Estimates, from a fitted model

For each compound: ML-estimated elastic constant C44 [GPa]; ML-estimated melting temperature T_m [K]; ML-estimated formation enthalpy [eV/atom]
Mn2 Se1 is 33.0 1370 -0.42
V0.68Cr0.32 is 49.4 2074 -0.04
Pt2C3 is 43.2 1483 0.31
Cs2 Gd2 Ho2 S8 Zn1 is 23.6 1710 -2.08
Al1 Se1 is 9.1 1375 -0.98
VPtGa2 is 84 1356 -0.47
Al9 Fe2 Sr1 is 70 1372 -0.27
Fe0.08Ni0.92 is 129 1660 -0.05